monoclinic ScGaIn2O6 [C2/c] | ML-r2SCAN | electronic permittivity 4.26